Estimated by a model fitted to DFT

## fcc Ag, vacancy-assisted diffusion of substitutional Pd on Ag sites
ML-DFT (r2SCAN) results
migration barrier: 0.73 eV